Formula & Symmetry & System & Theory & Result \\
\hline
rhombohedral Rb$_{3}$Al$_{3}$Sb$_{2}$ & R-3m & - & ML-r2SCAN & atomic volume 37.4 Å³/atom \\
triclinic ZnAl$_{2}$Se$_{3}$O & P1 & 300 K & ML-r2SCAN & median relaxation time of heat-carrying phonons 35.2 ps \\